- amorphous Hf35In36Ga15Mg14 oxide: ML-r²SCAN (remark: a learned potential made the glass) static dielectric constant 16.1
- Al3 B2 Ba10 Ge7 Ta7 (space group Pmc2$_{1}$), (100)-oriented surface: ML-r²SCAN E$_{vac}$ − E$_{F}$ 2.28 eV
- Cr2 O10 Sb2 W1 (space group C2/c), calculated at 300 K: ML-r²SCAN+rVV10 isotope-pure lattice thermal conductivity (LTC) 9.4 W/(m K)
- amorphous Ni83Ti11Mo6: ML-r²SCAN (remark: a learned potential made the glass; the modulus is about 15% above a fully relaxed glass's) Young's modulus (Y) 132 GPa
- a-SiO$_{2}$/a-HfO$_{2}$ heterostructure with a ternary oxide interlayer of 50 cation% Ac and 50 cation% Ce at a cation sheet density of 3.6×10¹⁴ cm⁻²: ML-r²SCAN (remark: a learned potential made the glass; this method failed a lab check; the HfO2 is largely crystalline) threshold voltage shift -0.540 V
- Si$_{0.46}$Ca$_{0.31}$Li$_{0.12}$La$_{0.11}$O$_{0.774}$N$_{0.454}$ glass: ML-r²SCAN+rVV10 (remark: a learned potential made the glass) Young's modulus (Y) 97 GPa
- GaBO3 (space group P21/m), interstitial O: ML-r²SCAN with HSE06 band edges (remark: further charges may be stable) (+1/0) donor level above the valence band 1.31 eV
- LaTi3 (space group P63/mmc), (0001) surface: ML-r²SCAN E$_{vac}$ − E$_{F}$ 3.25 eV
- ZnP$_{2}$(001) on YSe(100): ML-r²SCAN+rVV10 (remark: this method failed a lab check) separation work 1.04 J m⁻²
- Be2 K1 O10 P3 (space group C2/c): ML-r²SCAN effective mass of electrons 0.55 mₑ
- Hf$_{64}$Ge$_{26}$N$_{10}$ glass (mass density 2.448 g cm⁻³): ML-r²SCAN+rVV10 (remark: a learned potential made the glass) Young's modulus (Y) 143 GPa
- Fe1 Hf1 Mg1 O6 V1 (space group R3): ML-r²SCAN+U effective mass of electrons 10.9 mₑ
- monolayer WS$_{2}$/Tl(0001) interface: ML-r²SCAN+rVV10 with HSE06 band edges (remark: this method failed a lab check) n-type barrier height 0.28 eV
- Mn2 S5 Sc2 (space group P2/m): ML-r²SCAN+rVV10 effective mass of electrons 0.86 mₑ
- In0.125Al0.875P/Al0.3125Ga0.6875As0.5P0.5 on GaP(110): ML-HSE06 with spin–orbit coupling (remark: this method failed a lab check) CBO (Al$_{0.3125}$Ga$_{0.6875}$As$_{0.5}$P$_{0.5}$ relative to In$_{0.125}$Al$_{0.875}$P) 0.31 eV
- Al$_{31}$S$_{56}$Te$_{13}$ glass: ML-r²SCAN+rVV10 (remark: a learned potential made the glass) mass density ρ$_{m}$ 3.11 g/cc
- B2 Fe2 Sc1 (space group I4/mmm), (001)-oriented surface: ML-RPBE energy of nitrogen adsorption with the revised Perdew–Burke–Ernzerhof (RPBE) functional -1.59 eV
- BiGaO3 (space group R-3c), (10-14) surface: ML-r²SCAN+rVV10 surface energy per unit area 0.99 J m⁻²
- In-doped hcp-Co at 550 K: ML-r²SCAN ΔG$_{seg}$ (bulk → GB) -0.59 eV
- I2 O6 Pb3 Se2 (space group C2/c): ML-r²SCAN valence-band hole effective mass 1.91 mₑ
- Aurivillius-phase PbBi$_{2}$Ta$_{2}$O$_{9}$ (space group Cmc2$_{1}$), (110)-oriented surface, from the bulk band edges: ML-HSE ionisation energy 6.85 eV
- Ca5 N2 (space group C2/c), (111)-oriented surface: ML-r²SCAN+rVV10 E$_{vac}$ − E$_{F}$ 2.71 eV
- Al$_{27}$Ge$_{25}$Se$_{48}$ glass: ML-r²SCAN with HSE06's shift (remark: a learned potential made the glass; this method failed a lab check) predicted E$_{Tauc}$ 1.51 eV
- β-Al$_{1.25}$In$_{0.5}$Ga$_{0.25}$O$_{3}$/β-(Al$_{x}$In$_{1-x}$)$_{2}$O$_{3}$ (x = 0.75) interface, strained to β-Ga$_{2}$O$_{3}$ (010): an ML model of a dielectric-dependent hybrid with spin–orbit coupling (remark: this method failed a lab check) CBO (β-Al$_{1.5}$In$_{0.5}$O$_{3}$ relative to β-Al$_{1.25}$In$_{0.5}$Ga$_{0.25}$O$_{3}$) 0.42 eV
- Ca4 N3 (space group C2/m), (311)-oriented surface: ML-GGA-PBEsol surface energy per unit area 0.71 J m⁻²
- RbOCN (space group Ima2): ML-r²SCAN valence-band hole effective mass 5.5 mₑ
- Zn$_{61}$Mo$_{21}$N$_{14}$Si$_{4}$ glass: ML-r²SCAN (remark: a learned potential made the glass) formation energy relative to the pure elements 0.04 eV atom⁻¹
- ZrNbO4 (space group P-421m): ML-r²SCAN static ε$_{r}$ 50.0
- monolayer ZrS3 on MoSi2(110): ML-r²SCAN+rVV10 unrelaxed W$_{sep}$ 1.48 J m⁻²
- AgTaO3/Ba0.5Sr0.5Hf0.25Ti0.75O3 on GdScO3(001): an ML model of a dielectric-dependent hybrid with spin–orbit coupling (remark: this method failed a lab check) CBO (Ba$_{0.5}$Sr$_{0.5}$Hf$_{0.25}$Ti$_{0.75}$O$_{3}$ relative to AgTaO$_{3}$) -0.21 eV
- SiO$_{2}$(101) [P4$_{1}$2$_{1}$2] on GaGeTe(0001): ML-r²SCAN+rVV10 (remark: this method failed a lab check) separation work 0.52 J m⁻²
- 41.3In$_{2}$O$_{3}$–41.3WO$_{3}$–17.5Li$_{2}$O glass (mol%): ML-r²SCAN (remark: a learned potential made the glass) static dielectric constant 14.9